Surrogate-model predictions

Pm-3m HoHg(110) on Fm-3m PbSe(110) was studied in ML-r²SCAN+rVV10 (remark: this method failed a lab check: work of separation), where its ideal work of separation equals 1.6 J/m².

HfH2(101) on top of ZnV2O6(001) was studied in ML-r²SCAN+rVV10 (remark: this method failed a lab check: work of separation), where its ideal work of separation equals 1.9 J/m².